Estimated by a model fitted to DFT

Q: What does estimated DFT-HSE06 give for Sn on Ga's site next to Te on Sb's site in zinc-blende GaSb (F-43m)?
A: The binding energy E_b (Sn_Ga[+1] + Te_Sb[+1] + 2 e⁻ → (Sn_Ga–Te_Sb)[0], positive if bound) is 0.14 eV.